Machine-learning estimates, not calculations

Ag incorporated on the Al sublattice paired with Te incorporated on the O sublattice (Ag_Al–Te_O) in alpha-Al2O3 was studied in ML-estimated DFT-HSE06, where its binding energy (> 0 is attractive) for (Ag_Al–Te_O)^+3 from Ag_Al^0 + Te_O^+3 equals 3.53 eV.
Within estimated DFT-HSE06, Sb incorporated on the Hf sublattice paired with a Si-site vacancy (Sb_Hf–V_Si) in hafnon (HfSiO4) is found to have a binding energy (> 0 is attractive) for (Sb_Hf–V_Si)^+1 from Sb_Hf^+1 + V_Si^0 of 0.56 eV.
Te on O's site next to Zn on Ti's site in rutile TiO2 (space group P42/mnm) was studied in estimated DFT-HSE06, where its binding energy (> 0 is attractive) for Fermi level at the host's own trapped hole's level equals 1.52 eV.
Within surrogate DFT-HSE06, S on O's site next to interstitial Ni in hexagonal La2O3 (space group P-3m1) is found to have a binding energy (> 0 is attractive) for (S_O–Ni_i)^+6 from S_O^+4 + Ni_i^+2 of -0.68 eV.
Within ML-predicted DFT-HSE06, Be incorporated on the Ga sublattice paired with a Cl interstitial defect (Be_Ga–Cl_i) in monoclinic Ga2O3 is found to have a binding energy (> 0 is attractive) for (Be_Ga–Cl_i)^+1 from Be_Ga^0 + Cl_i^+1 of 1.03 eV.
Within estimated DFT-HSE06, a C interstitial defect paired with a vanadium interstitial defect in low quartz (SiO2) is found to have a binding energy (> 0 is attractive) for (C_i–vanadium_i)^0 from C_i^0 + vanadium_i^0 of 3.94 eV.
O incorporated on the N sublattice paired with a C interstitial defect (O_N–C_i) in AlN was studied in surrogate DFT-HSE06, where its binding energy (> 0 is attractive) for (O_N–C_i)^+1 from O_N^+1 + C_i^0 equals 0.57 eV.
Be at a substitutional site paired with an O interstitial defect (Be_Ge–O_i) in Ge was studied in estimated DFT-HSE06, where its binding energy (> 0 is attractive) for (Be_Ge–O_i)^0 from Be_Ge^-2 + O_i^0 + 2 h⁺ equals 0.5 eV.
Within ML-DFT-HSE06, Mo incorporated on the Sn sublattice paired with P incorporated on the Sn sublattice (Mo_Sn–P_Sn) in rutile SnO2 (space group P42/mnm, #136) is found to have a binding energy (> 0 is attractive) for neutral defects of 0.21 eV.
As incorporated on the O sublattice paired with N incorporated on the O sublattice (As_O–N_O) in monoclinic ZrO2 was studied in surrogate DFT-HSE06, where its binding energy (> 0 is attractive) for (As_O–N_O)^+8 from As_O^+5 + N_O^+3 equals -0.09 eV.
Within ML-DFT-HSE06, Ti incorporated on the Hf sublattice paired with a H interstitial defect (Ti_Hf–H_i) in monoclinic HfO2 is found to have a binding energy (> 0 is attractive) for (Ti_Hf–H_i)^-3 from Ti_Hf^-2 + H_i^-1 of -0.36 eV.
Within ML-DFT-HSE06, Fe incorporated on the Zr sublattice paired with Ta incorporated on the Hf sublattice (Fe_Zr–Ta_Hf) in HfZrO4 (space group Pc, #7) (ordered mixed crystal) is found to have a binding energy (> 0 is attractive) for (Fe_Zr–Ta_Hf)^0 from Fe_Zr^-1 + Ta_Hf^+1 of 0.27 eV.
Within surrogate DFT-HSE06, Sb incorporated on the Ga sublattice paired with Se incorporated on the P sublattice (Sb_Ga–Se_P) in GaP is found to have a binding energy (> 0 is attractive) for neutral defects of 0.39 eV.
Al on In's site next to Mo on In's site in bixbyite In2O3 (space group Ia-3) was studied in ML-predicted DFT-HSE06, where its binding energy (> 0 is attractive) for neutral defects equals 0.01 eV.
C incorporated on the B sublattice paired with a Cr interstitial defect (C_B–Cr_i) in zinc-blende BN was studied in ML-DFT-HSE06, where its binding energy (> 0 is attractive) for (C_B–Cr_i)^+2 from C_B^+1 + Cr_i^+1 equals -0.22 eV.
Mn incorporated on the Zn sublattice paired with Ti incorporated on the Zn sublattice (Mn_Zn–Ti_Zn) in ZnO was studied in estimated DFT-HSE06, where its binding energy (> 0 is attractive) for Fermi level in the middle of the gap equals 0.19 eV.